Output of a DFT surrogate for materials that may not exist.

compound  space group  method  modulus of rigidity (G) [GPa]
hexagonal HfTaCuGe₃Au₄  P6₃/mmc, No. 194  ML-DFT-r2SCAN  37.4
trigonal Au₄SiCo₂  P3̄, No. 147  ML-DFT-r2SCAN  30.7
triclinic Cd₂Ba₂B₆O₁₃  P1̄, No. 2  ML-r2SCAN+rVV10  26.4
rhombohedral Rh₃Hf₂Mg₂  R3̄m, No. 166  ML-DFT-r2SCAN  47.8